ML-r2SCAN+rVV10 with HSE06 band edges gives Pm-3n V3Sn(110) on I-42d AgGaTe2(101) (remark: this method failed a lab check) a Schottky barrier to the conduction band of 0.5 eV.
ML-r2SCAN+rVV10 with HSE06 band edges predicts that a film of tetragonal Fe2B(001) on rhombohedral Ga3PO7(11-20), lattice match 2 (remark: this method failed a lab check) has a Schottky barrier to the conduction band of 1.5 eV.
ML-r2SCAN+rVV10 with HSE06 band edges predicts that a film of hexagonal Hf(10-10) on cubic AgBr(100) (remark: this method failed a lab check) has a Schottky barrier to the conduction band of 0.4 eV.
ML-r2SCAN+rVV10 with HSE06 band edges predicts that Fm-3m ThGe(100) on I-42d ZnSnSb2(110) (remark: this method failed a lab check) has a Schottky barrier to the conduction band of 0.2 eV.
ML-r2SCAN+rVV10 with HSE06 band edges gives a film of cubic Ta3Al2C(110) on tetragonal BaHBr(001) (remark: this method failed a lab check) a Schottky barrier to the conduction band of 1.3 eV.
ML-r2SCAN+rVV10 with HSE06 band edges predicts that Cmcm BaPd(010) on P63/mmc Li3P(0001) (remark: this method failed a lab check) has a Schottky barrier to the conduction band of -0.2 eV.
ML-r2SCAN+rVV10 with HSE06 band edges predicts that a film of cubic V(110) on hexagonal CaAgP(10-10) (remark: this method failed a lab check) has a Schottky barrier to the conduction band of -0.2 eV.
ML-r2SCAN+rVV10 with HSE06 band edges gives a film of cubic HoTe(100) on SnSe(010) [Cmcm] (remark: this method failed a lab check; 4f levels left out) a Schottky barrier to the conduction band of -0.2 eV.